Estimated by a model fitted to DFT

Formula	Theory	Remark	Interfacial work of separation [J/m^2]
Fm3̄m TbTe(100)/Im3̄m Na(100) junction	surrogate r2SCAN+rVV10	-	0.6
I4/mmm VNi₃(001)/F4̄3m BN(100) junction	surrogate r2SCAN+rVV10	this method failed a lab check: work of separation	4.3
P4/mmm BaNb₄O₆(001)/Pm3̄n Nb₃Au(100) junction	surrogate r2SCAN+rVV10	-	2.1
Im3̄m W(100)/Cmcm VB(010) junction	surrogate r2SCAN+rVV10	-	6.1
Pm3̄m LaZn(110)/Fm3̄m KCl(110) junction	surrogate r2SCAN+rVV10	this method failed a lab check: work of separation	0.5
R3̄m BaTiF₆(011̄2)/Fm3̄m TmN(100) junction	surrogate r2SCAN+rVV10	-	0.7
Fd3̄m Si(110)/Fm3̄m Li₂S(110) junction	surrogate r2SCAN+rVV10	-	1.3
Pm3̄m NdB₆(111)/P3̄m1 SnSe₂(0001) junction	surrogate r2SCAN+rVV10	this method failed a lab check: work of separation	0.6
R3̄m TlSbTe₂(0001)/Fm3̄m PbTe(111) junction	surrogate r2SCAN+rVV10	-	0.7
P6̄m2 NbN(101̄1)/R32 Ni₃S₂(101̄1) junction	surrogate r2SCAN+rVV10	-	3.1
P6₃/mmc Co(0001)/Pm3̄m MgPd(111) junction	surrogate r2SCAN+rVV10	-	2.8
Ibam SiS2(010) on Pm-3m Mg3NF3(100)	surrogate r2SCAN+rVV10	-	0.3
Pmmn Cu₃Ge(100)/Cmcm Hf₃AlN(021) junction	surrogate r2SCAN+rVV10	-	3.4
I4̄ Ni₃P(110)/P4/nmm SrHCl(001) junction	surrogate r2SCAN+rVV10	this method failed a lab check: work of separation	0.5
P4/mmm NbIr(101)/P6/mmm HfB₂(101̄1) junction	surrogate r2SCAN+rVV10	-	4.3
P6/mmm LaGa2(10-12) on Pm-3m BaSnO3(100)	surrogate r2SCAN+rVV10	this method failed a lab check: work of separation	2.7
Ta₂Si(101)/Ba(110) interface	surrogate r2SCAN+rVV10	this method has passed no lab check, and failed one on pairs that react	1.7
P6₃/mcm Hf₅Ge₃(101̄1)/R3̄m Ca₂AsI(0001) junction	surrogate r2SCAN+rVV10	this method failed a lab check: work of separation	0.5
Fm3̄m Ni(100)/C2/m Nb₂Se(001) junction	surrogate r2SCAN+rVV10	-	2.5
P42/mnm TaO2(110) on P21/m Ta2Se3(10-1)	surrogate r2SCAN+rVV10	-	0.4
Si-terminated La₂SiO₅(010)/Ga(010) interface	surrogate r2SCAN+rVV10	this method failed a lab check: a work of adhesion's change between two substrates	0.8
Pm-3m SrTiO3(110) on Fd-3m La2Zr2O7(110)	surrogate r2SCAN+rVV10	-	1.1
Im3̄m Ta(100)/Fm3̄m SrF₂(110) junction	surrogate r2SCAN+rVV10	this method failed a lab check: work of separation	0.7
P21/m Nb2Se3(10-1) on Fm-3m Au(110)	surrogate r2SCAN+rVV10	-	1
Fd3̄m LaMg₂(100)/Fm3̄m Ir(100) junction	surrogate r2SCAN+rVV10	-	4.4
β-gallia-structured Al₂O₃(100)/Ti(0001) interface	surrogate r2SCAN+rVV10	this method failed a lab check: a work of adhesion's change between two substrates	1.3
Cmcm LaRh(010)/Fm3̄m Co₂FeAl(100) junction	surrogate r2SCAN+rVV10	-	3.1
I4/mmm Na2HgO2(110) on Fm-3m PbTe(100)	surrogate r2SCAN+rVV10	-	0.5
Immm K2PtS2(001) on Fm-3m Li2S(111)	surrogate r2SCAN+rVV10	-	0.4
P6₃/mmc C(0001)/Pm3̄m TiRu(100) junction	surrogate r2SCAN+rVV10	-	2.2
Fm3̄m Pt(111)/Fm3̄m Rb₂PbCl₆(110) junction	surrogate r2SCAN+rVV10	this method failed a lab check: work of separation	0.9
Pm-3m Ba3SnO(110) on Pnnm RuAs2(010)	surrogate r2SCAN+rVV10	this method failed a lab check: work of separation	1.1